Estimated by a model fitted to DFT

cubic TiW (111) [bcc (111)] on top of orthorhombic Na2PtO2 (001) by ML-r2SCAN+rVV10 (remark: this method failed a lab check: work of separation) → W_sep 1.71 J/m2
rhombohedral PdCoO2 (0001) on top of rhombohedral GeSb2Te4 (0001) by ML-r2SCAN+rVV10 (remark: this method failed a lab check: work of separation) → W_sep 2.36 J/m2
Fm-3m CoSi2(111) on R-3m AgScO2(01-12) by ML-r2SCAN+rVV10 (remark: this method failed a lab check: work of separation) → W_sep 1.51 J/m2
trigonal Sb2Te (0001) on top of rhombohedral Sr2NBr (10-11) by ML-r2SCAN+rVV10 (remark: this method failed a lab check: work of separation) → W_sep 0.38 J/m2
cubic NbC (100) on top of cubic NaCl (100) by ML-r2SCAN+rVV10 (remark: this method failed a lab check: work of separation) → W_sep 0.37 J/m2
cubic ZrN (100) on top of cubic BaSnO3 (110) by ML-r2SCAN+rVV10 (remark: this method failed a lab check: work of separation) → W_sep 2.77 J/m2
cubic MgPd (111) on top of rhombohedral SnSb2Te4 (0001) by ML-r2SCAN+rVV10 (remark: this method failed a lab check: work of separation) → W_sep 1.58 J/m2
rhombohedral Pt2Te3 (0001) on top of cubic Fe3O4 (111) by ML-r2SCAN+rVV10 → W_sep 0.75 J/m2